These calculated values have been blurred a little, so none is exact.

Turning to Br hopping between interstitial positions in gallium monoarsenide (charge state -1), the approximate r²SCAN migration barrier (in all three dimensions) amounts to 1.12 eV.
The approximate r²SCAN data give the migration barrier (in all three dimensions) for Ca hopping between interstitial positions in boron nitride (F-43m, cubic, zinc-blende, charge state +2) (remark: In r2SCAN a form with the displaced host atom further from the guest, or the host further rearranged, lies up to 0.3 eV below the lowest compact form) as 1.89 eV.
In this work, the migration barrier (within the (0 0 1) plane) for C hopping between interstitial positions in lanthanum aluminum oxide (R-3c, rhombohedral, rhombohedral, charge state +4) at the approximate r²SCAN level is 1.8 eV.
Note on Pt migration by the interstitial mechanism in GaAs (F-43m, zinc-blende, charge 0): migration barrier (in all three dimensions) with approximate HSE is 0.86 eV.
The entry for Na hopping between interstitial positions in germanium oxide (P42/mnm, tetragonal, rutile, charge state +1) records the approximate r²SCAN migration barrier (along [0 0 1]) as about 0.0 eV.
Property: migration barrier (in all three dimensions); system: Ar hopping between interstitial positions in carborundum (F-43m, cubic, 3C, charge state 0); approximate HSE value: about 2.41 eV.
If you need the migration barrier (in all three dimensions) for Ca hopping between interstitial positions in carbon (Fd-3m, cubic, diamond-cubic, charge state +2, unpaired electrons: 2) (remark: In r2SCAN a form with the displaced host atom further from the guest, or the host further rearranged, lies up to 0.6 eV below the lowest compact form; If the spin changes on the way, to 0 unpaired electrons, the barrier in r2SCAN could be as low as 2.29 eV, or lower if opposite spins part; If the spin changes on the way, to 0 unpaired electrons, the barrier in HSE06 could be as low as 2.50 eV, or lower if opposite spins part), approximate r²SCAN gives 2.33 eV.
For the migration barrier (in all three dimensions) for vacancy-mediated N diffusion on the O sublattice in lanthanum aluminum oxide (R-3c, rhombohedral, rhombohedral, charge state +1), the approximate HSE value is about 1.51 eV.
Going by approximate HSE, the migration barrier (within the (0 0 1) plane) for K hopping between interstitial positions in beryllium monoxide (P63mc, hexagonal, wurtzite, charge state +1) should be about 1.1 eV.
The approximate r²SCAN value of the migration barrier (along [0 0 1]) for Cr hopping between interstitial positions in titanium(IV) oxide (P42/mnm, tetragonal, rutile, charge state +3, unpaired electrons: 3) (remark: By the program's test, r2SCAN's top is a crossing of two electronic states, and not a smooth saddle) is 1.9 eV.
Using approximate r²SCAN, we find that the migration barrier (along [0 0 1]) for vacancy-mediated N diffusion on the O sublattice in hafnium dioxide (Pca21, orthorhombic, polar orthorhombic, charge state +1) is about 1.37 eV.
Approximate HSE | C hopping between interstitial positions in hafnium dioxide (Pca21, orthorhombic, polar orthorhombic, charge state -2) | migration barrier (along [0 0 1]) | 0.98 eV
When Mo hopping between interstitial positions in germanium (charge state 0) (remark: At the highest saddle the closed shell isn't the lowest electronic state; If the spin changes on the way, to 2 unpaired electrons, the barrier in r2SCAN in the smaller cell could be as low as 0.80 eV; If the spin changes on the way, to 4 unpaired electrons, the barrier in r2SCAN could be as low as 0.80 eV; If the spin changes on the way, to 4 unpaired electrons, the barrier in HSE06 could be as low as 0.87 eV) is treated with approximate r²SCAN, the migration barrier (in all three dimensions) is about 1.2 eV.
Within approximate HSE, the migration barrier (in all three dimensions) for Ga hopping between interstitial positions in yttrium aluminium garnet (Ia-3d, cubic, garnet, charge state +3) comes to 0.26 eV.
Estimated migration barrier (in all three dimensions) for Na hopping between interstitial positions in zinc monoselenide (charge state +1) (approximate HSE): 1.1 eV.
Property: migration barrier (along [1 0 0]); system: Ag hopping between interstitial positions in hafnium zirconate (Pc, monoclinic, ordered ferroelectric, charge state +1); approximate r²SCAN value: about 1.02 eV.
For vanadium migration by the vacancy mechanism in Ti (P63/mmc, hcp, on Ti's site, paired with a vacancy of Ti) (remark: The search reached its limit of time before it had tried every likely hop, so a lower path is likelier than usual), the migration barrier (in all three dimensions) at the approximate r²SCAN level of theory is 0.6 eV.
